# Learned estimates of DFT results (not simulated directly)

## TiAl₂/ZnO (101̄0) Schottky contact
ML-r²SCAN results
interface energy E_int: -1.42 J/m2

## NbGe₂/diamond (111) Schottky contact
ML-r²SCAN results
interface energy E_int: 3.52 J/m2

## V₃Rh/Si (110) Schottky contact, with Ga segregated at the interface
ML-r²SCAN results
interface energy E_int: 0.35 J/m2

## TiS/4H-SiC (0001̄) Schottky contact
ML-r²SCAN results
interface energy E_int: 1.49 J/m2

## LaSn₃/O-terminated diamond (001) Schottky contact
ML-r²SCAN results
interface energy E_int: -3.61 J/m2

## Nb₃Os/AlSb (110) Schottky contact
ML-r²SCAN results
interface energy E_int: 0.86 J/m2

## Zr₅Pb₃/InP (001) Schottky contact
ML-r²SCAN results
interface energy E_int: -0.74 J/m2

## Fe3Si on AlGaN2(10-10)
ML-r²SCAN results
interface energy E_int: 2.78 J/m2